Predictions of a model fitted to DFT for materials that may not exist (not calculations):

1. orthorhombic MgK2Te2 (Ibam, No. 72): ML-HSE06 estimated E_g 3.2 eV
2. rhombohedral Ni4Ti4GeSb3Se12 (R3m, No. 160): ML-HSE06 estimated E_g 0.0 eV
3. orthorhombic Mn8Lu4BaRb3O32 (F222, No. 22): ML-HSE06 estimated E_g 0.7 eV
4. monoclinic C8H12CdN6Se4 (P2_1/c, No. 14): ML-HSE06 estimated E_g 4.0 eV